Neural-network predictions.

Formula	Method	Remark	Electron barrier from the first layer into the second [eV]
interface of InAsP (P content 43.75%) with InAsP (P content 68.75%) (substrate: InP(001))	ML-HSE06 + SOC	this method failed a lab check	0.1